Estimates for ideal, clean interfaces

We ran ML-predicted r²SCAN+rVV10 on TmTl (110) [Pm-3m] deposited on NiB (111) [Cmcm] and found that its work of separation is 2.8 J/m².
When Al (110) [Fm-3m] deposited on Ir₃Si (110) [I4/mcm] is calculated with ML-predicted r²SCAN+rVV10, the work of separation is 5.4 J/m².
We ran ML-predicted r²SCAN+rVV10 on Cr (110) [Im-3m] deposited on Ba₂Nb₅O₉ (001) [P4/mmm] and found that its work of separation is 2.2 J/m².
When YB₂ (11-20) [P6/mmm] deposited on SrAg₅ (0001) [P6/mmm] is calculated with ML-predicted r²SCAN+rVV10, the work of separation is 2.1 J/m².